According to ML-r2SCAN with HSE06 band edges, a TaCr2/Ge(001) Schottky junction (remark: this method failed a lab check) has a barrier height ΦBn of 0.5 eV.
According to ML-r2SCAN with HSE06 band edges, a Sc5Si3/Si(001) Schottky junction, with Er segregated at the interface (remark: this method failed a lab check; 4f levels left out) has a barrier height ΦBn of 0.1 eV.
At the ML-r2SCAN with HSE06 band edges level, a MnSi/SiGe(001) Schottky junction (remark: this method failed a lab check) shows a barrier height ΦBn of 0.7 eV.
According to ML-r2SCAN with HSE06 band edges, a Ti2Pd3/Si(110) Schottky junction, with S segregated at the interface (remark: this method failed a lab check) has a barrier height ΦBn of 0.5 eV.
According to ML-r2SCAN with HSE06 band edges, WSi2 on ZnO(0001) (remark: this method failed a lab check) has a barrier height ΦBn of -0.6 eV.
According to ML-r2SCAN with HSE06 band edges, a Pd3B/ZnO(10-10) Schottky junction (remark: this method failed a lab check) has a barrier height ΦBn of 0.1 eV.
According to ML-r2SCAN with HSE06 band edges, an YRh2/SiGe(001) Schottky junction (remark: this method failed a lab check) has a barrier height ΦBn of 0.5 eV.
At the ML-r2SCAN with HSE06 band edges level, a GdSi2/AlSb(001) Schottky junction (remark: this method failed a lab check; 4f levels left out) shows a barrier height ΦBn of 0.9 eV.
At the ML-r2SCAN with HSE06 band edges level, an α-FeSi2/GaN(000-1) Schottky junction (remark: this method failed a lab check) shows a barrier height ΦBn of -0.2 eV.
According to ML-r2SCAN with HSE06 band edges, a MnCoSi/Si(001) Schottky junction, with Ir segregated at the interface (remark: this method failed a lab check) has a barrier height ΦBn of 0.6 eV.
According to ML-r2SCAN with HSE06 band edges, an ErS/Si(001) Schottky junction, with Zn segregated at the interface (remark: this method failed a lab check; 4f levels left out) has a barrier height ΦBn of 0.5 eV.
At the ML-r2SCAN with HSE06 band edges level, ZrIr2 on c-BN(110) (remark: this method failed a lab check) shows a barrier height ΦBn of 2.9 eV.
At the ML-r2SCAN with HSE06 band edges level, a ScNi2/GaN(000-1) Schottky junction (remark: this method failed a lab check) shows a barrier height ΦBn of 0.3 eV.
At the ML-r2SCAN with HSE06 band edges level, NbCr2 on c-BN(001) (remark: this method failed a lab check) shows a barrier height ΦBn of 3.2 eV.
According to ML-r2SCAN with HSE06 band edges, HfGe2 on O-terminated diamond(111) (remark: this method failed a lab check) has a barrier height ΦBn of 3.5 eV.
At the ML-r2SCAN with HSE06 band edges level, a ScP/Ge(001) Schottky junction (remark: this method failed a lab check) shows a barrier height ΦBn of 0.4 eV.